Predictions of a model fitted to DFT for possibly hypothetical materials (not simulated directly).

With ML-DD-RSH-CAM, we obtain for F_Se in epsilon-gallium selenide (remark: further charges may be stable) an ε(0/1-) − Ev of 1.13 eV.

With ML-r2SCAN with HSE06 band edges, we obtain for O_F in BaF₂ (barium fluoride) in Fm3̄m (remark: further charges may be stable) an ε(0/1-) − Ev of 4.54 eV.

With ML-DD-RSH-CAM, we obtain for N_O in V₂ZrCaO₈ in I4̄m2 (remark: further charges may be stable) an ε(0/1-) − Ev of 3.00 eV.

With ML-r2SCAN with HSE06 band edges, we obtain for C_O in corundum-type Nb₂Mg₄O₉ (remark: further charges may be stable) an ε(0/1-) − Ev of 3.12 eV.

Calculations on O vacancy in AgAlOS in Cc with ML-DD-RSH-CAM (remark: further charges may be stable) yield an ε(0/1-) − Ev of 3.13 eV.

With ML-hybrid DFT (HSE06), we obtain for Be on Sc's site in BeAgScSe3 in Cm (remark: further charges may be stable) an ε(0/1-) − Ev of 0.03 eV.

Calculations on Ga on N's site in Zn4P6ON12 in I-43m with ML-hybrid DFT (HSE06) (remark: further charges may be stable) yield an ε(0/1-) − Ev of 3.40 eV.

Calculations on F on O's site in Pr5Si2O8(SO3)3Br in P-1 with ML-hybrid DFT (HSE06) (remark: further charges may be stable; 4f levels left out) yield an ε(0/1-) − Ev of 3.17 eV.

With ML-r2SCAN+rVV10 with HSE06 band edges, we obtain for N_Se in RbBSe₃ in P2₁/c (remark: further charges may be stable) an ε(0/1-) − Ev of 0.89 eV.

Calculations on W on Nb's site in Nb2O5 in Cm with ML-r2SCAN with HSE06 band edges (remark: further charges may be stable) yield an ε(0/1-) − Ev of 3.86 eV.

Calculations on Li on Mg's site in SrMg3SiN4 in I41/a with ML-r2SCAN with HSE06 band edges (remark: further charges may be stable) yield an ε(0/1-) − Ev of 0.72 eV.

With ML-r2SCAN with HSE06 band edges, we obtain for Zn_Cd in ordered Hg₀.₅Cd₀.₅O in R3̄m (remark: further charges may be stable) an ε(0/1-) − Ev of 2.48 eV.

Calculations on Li_Sr in YSrF₅ in C2/c with ML-r2SCAN with HSE06 band edges (remark: further charges may be stable) yield an ε(0/1-) − Ev of 2.46 eV.

With ML-r2SCAN with HSE06 band edges, we obtain for O_P in MnP₄ (manganese tetraphosphide) in P1̄ (remark: further charges may be stable) an ε(0/1-) − Ev of 1.15 eV.

With ML-r2SCAN with HSE06 band edges, we obtain for Cu_In in CuInS₂ (copper indium sulfide) in I4̄2d (remark: further charges may be stable) an ε(0/1-) − Ev of 0.52 eV.

With ML-hybrid DFT (HSE06), we obtain for Hᵢ in Ti₂GaNaO₆ in Cmcm (remark: further charges may be stable) an ε(0/1-) − Ev of 4.55 eV.